Crystal & Method & Remark & Unrelaxed W$_{sep}$ [J/m²] \\
\hline
HfSiO$_4$ covered by Os$_3$Sr & ML-DFT (r2SCAN) & a learned potential made the glass & 1.71 \\
largely disordered TaZr on amorphous Al2O3 & ML-DFT (r2SCAN) & a learned potential made the glass & 4.02 \\
Al$_2$O$_3$ covered by Mo$_3$Ni & ML-DFT (r2SCAN) & a learned potential made the glass & 2.10 \\
HfO$_2$ covered by Ni$_3$Pt, with 2 O/nm² at the interface & ML-DFT (r2SCAN) & a learned potential made the glass & 2.26 \\
largely disordered Al3Pb on amorphous ZrO2 & ML-DFT (r2SCAN) & a learned potential made the glass & 1.67 \\
HfO$_2$ covered by Zn$_3$Sb, with 2 O/nm² at the interface & ML-DFT (r2SCAN) & a learned potential made the glass & 1.89 \\
HfSiO$_4$ covered by SrZr & ML-DFT (r2SCAN) & a learned potential made the glass & 2.53 \\
Al$_2$O$_3$ covered by crystalline V$_3$Pb & ML-DFT (r2SCAN) & a learned potential made the glass & 1.62 \\